Estimates, from a fitted model

For each compound: ML-estimated resistivity [μΩ cm]; ML-estimated Debye temperature Θ_D [K]; ML-estimated formation enthalpy [eV atom⁻¹]; ML-estimated thermal conductivity [W/(m K)]
As4Re3 157, 348, -0.15, 9.9
V2AgW4 53, 317, 0.08, 17.3
LiSr3N 81, 195, -0.40, 10.7
GeCeDy 214, 224, -0.77, 2.40
CsRh2Pd2 35.2, 209, 0.03, 23.0
Ga9Pr2FGe2 61, 265, -0.61, 13.4
hexagonal NiP6 (#191) 122, 470, -0.20, 6.7
Os2NaO6 262, 352, -1.22, 5.9
BiAgEr 65, 186, -0.55, 1.35
InPt2Yb2 31.9, 188, -1.00, 24.5
PbGdSi 67, 214, -0.60, 12.4
Sn0.0476Pb0.9034Au2 40.8, 135, -0.03, 18.1
N0.1Fe1.15Si 103, 630, -0.34, 5.5
Ta2Hf (Fd-3m) 54, 185, -0.04, 17.6
orthorhombic Co0.7Fe0.3B (#62) 98, 708, -0.35, 8.6
Ta3La5 149, 150, 0.07, 5.2
Cu2Si 10.8, 382, -0.06, 71
NaAl0.98SiY0.014 1889, 373, -0.20, 3.96
Ti3Ni 98, 376, -0.25, 8.5
Sr2Si5Os3 91, 335, -0.52, 12.7
hexagonal Mg0.98Pb0.02 (#194) 8.8, 370, -0.02, 84
GdRh3C0.97N0.03 169, 318, -0.52, 6.2
Al8Fe3Cr7 115, 544, -0.19, 6.1
cubic GdBi3 (#221) 51, 130, -0.55, 15.4